Surrogate-model predictions

Calculations on Hf(0001) on TiSi2(010) (C49 structure) with ML-r2SCAN+rVV10 (remark: this method has passed no lab check, and failed one on pairs that react) yield a work of separation of 3.9 J/m².
Calculations on hexagonal YB2 (10-11)/cubic Fe4N (111) with ML-r2SCAN+rVV10 yield a work of separation of 4 J/m².
Calculations on a Nb (110) coating on Na2O (111) (antifluorite structure) with ML-r2SCAN+rVV10 (remark: this method failed a lab check: a work of adhesion's change between two substrates) yield a work of separation of 0.4 J/m².
Calculations on cubic Nb3Sn (100)/tetragonal SrWO4 (001) with ML-r2SCAN+rVV10 (remark: this method failed a lab check: work of separation) yield a work of separation of 1.7 J/m².
Calculations on P4/mbm Hf3Ge2(110) on Cmcm CsCuO(100) with ML-r2SCAN+rVV10 (remark: this method failed a lab check: work of separation) yield a work of separation of 1.7 J/m².
With ML-r2SCAN+rVV10, we obtain for orthorhombic NiSi (011)/orthorhombic Ba2ZnAs2 (110) (remark: this method failed a lab check: work of separation) a work of separation of 1.4 J/m².
Calculations on cubic CoAl (100)/tetragonal BaO2 (001) with ML-r2SCAN+rVV10 (remark: this method failed a lab check: work of separation) yield a work of separation of 4.1 J/m².
With ML-r2SCAN+rVV10, we obtain for cubic LaPd3 (100)/orthorhombic Cu2GeTe3 (010) a work of separation of 1.8 J/m².
Calculations on Zr(0001) on TaN(10−10) (tungsten carbide structure) with ML-r2SCAN+rVV10 (remark: this method has passed no lab check, and failed one on pairs that react) yield a work of separation of 4.1 J/m².
With ML-r2SCAN+rVV10, we obtain for tetragonal Sn (110)/orthorhombic CaAg (001) a work of separation of 1.7 J/m².
With ML-r2SCAN+rVV10, we obtain for Fm-3m Ag(110) on C2/m BiSe2(10-1) (remark: this method failed a lab check: work of separation) a work of separation of 1.2 J/m².
With ML-r2SCAN+rVV10, we obtain for a Pb (111) coating on SrMoO3 (110) (cubic perovskite structure) (remark: this method has passed no lab check, and failed one on pairs that react) a work of separation of 0.8 J/m².
Calculations on cubic TiIr3 (110)/tetragonal YSi2 (001) with ML-r2SCAN+rVV10 yield a work of separation of 5.4 J/m².
With ML-r2SCAN+rVV10, we obtain for orthorhombic SrSnO3 (001)/tetragonal AlInP2 (112) [zincblende (110)] a work of separation of 1.8 J/m².
With ML-r2SCAN+rVV10, we obtain for a RuAl (110) coating on ZnTiO3 (10−14) (ilmenite structure) (remark: this method failed a lab check: a work of adhesion's change between two substrates) a work of separation of 1.7 J/m².
With ML-r2SCAN+rVV10, we obtain for cubic TaC (100)/hexagonal Mg (0001) a work of separation of 1.4 J/m².
With ML-r2SCAN+rVV10, we obtain for hexagonal Nb2AlC (0001)/cubic Laves phase PrPt2 (100) a work of separation of 3.9 J/m².
Calculations on Fm-3m Al(111) on Fm-3m InTe(111) with ML-r2SCAN+rVV10 yield a work of separation of 0.9 J/m².
Calculations on P42/mnm MoO2(100) on R-3m Bi3Se4(0001) with ML-r2SCAN+rVV10 yield a work of separation of 0.3 J/m².
Calculations on cubic Ir (110)/monoclinic PbTi3O7 (001) with ML-r2SCAN+rVV10 (remark: this method failed a lab check: work of separation) yield a work of separation of 1.8 J/m².
With ML-r2SCAN+rVV10, we obtain for Fm-3m PbTe(100) on P41212 TeO2(101) a work of separation of 0.5 J/m².
With ML-r2SCAN+rVV10, we obtain for cubic YB12 (100)/anti-ThCr2Si2-type Gd2BiO2 (001) a work of separation of 3 J/m².
With ML-r2SCAN+rVV10, we obtain for rhombohedral Ni3S2 (10-11)/cubic BaMoO3 (100) a work of separation of 1.7 J/m².
Calculations on hexagonal Zr5Ge3 (10-10)/D022 NbGa3 (001) with ML-r2SCAN+rVV10 yield a work of separation of 3.5 J/m².
Calculations on P21/c HfO2(10-1) on Pmn21 Ag3AsS4(010) with ML-r2SCAN+rVV10 yield a work of separation of 0.6 J/m².
With ML-r2SCAN+rVV10, we obtain for hexagonal NbSe2 (0001)/paraelectric BaAl2O4 (0001) (remark: this method failed a lab check: work of separation) a work of separation of 0.5 J/m².
Calculations on hexagonal Sm (0001)/orthorhombic Sr2Ge (001) with ML-r2SCAN+rVV10 (remark: this method failed a lab check: work of separation) yield a work of separation of 1.3 J/m².
Calculations on Immm Nb3B4(001) on Pm-3m Ni3Si(110) with ML-r2SCAN+rVV10 yield a work of separation of 5.7 J/m².
With ML-r2SCAN+rVV10, we obtain for I4/mmm TiH2(101) on P-3m1 MgI2(0001) (remark: this method failed a lab check: work of separation) a work of separation of 0.2 J/m².
With ML-r2SCAN+rVV10, we obtain for monoclinic TaSb2 (10-1)/L12 VRh3 (111) a work of separation of 2.4 J/m².
With ML-r2SCAN+rVV10, we obtain for monoclinic Pb2O3 (10-1)/tetragonal Bi2O2Se (103) a work of separation of 0.8 J/m².
Calculations on hexagonal LaZn5 (0001)/orthorhombic GeS (100) with ML-r2SCAN+rVV10 (remark: this method failed a lab check: work of separation) yield a work of separation of 0.9 J/m².